Estimates, from a fitted model

ML-estimated Debye temperature [K]:
ordered Ba0.5Ca0.5CuO2: 390
Nb4F2Te8: 180
KNiSb: 200
Li0.3TaSe1.4S0.6: 210
Cs3Zn2SbO6: 250
Tm-Pt-Ga compound TmPtGa: 220
Mn-Co compound MnCo: 470
Eu3Hg6Te2Se7: 140
Re-Fe compound Re0.77Fe0.23: 380
chromium tin carbide Cr6Sn6C: 320
ruthenium cobalt boride Ru0.95Co0.05B: 630
MoSe0.6Te1.4: 220
ScIr2B2: 300
Mn2.66Ir5Si1.2Sn0.8: 280
ErFe2As2: 270
CeAsN: 310
LaTb2GaSb2As2: 260
Er-Zr-Ni-Sn compound Er2ZrNi2Sn: 270
lithium strontium oxide Li5Sr2O6: 540
Ba2GeO2I2: 160
Fe-Rh compound Fe0.97Rh1.03: 340
SrGe3Mg: 280
Nb0.47Mo0.53B2: 790
Dy-V-Fe compound DyVFe11: 390
strontium scandium nickel arsenide Sr2ScNi4As6: 280
Ag2Sb: 190
ErF6Si6: 390
NaSr2Si3HO9: 480
Mn2.15Ir5B1.92Pt0.08: 300
ScCr3As4: 380
Co2B8Ru18Se9: 330
CaLa3YSO10: 420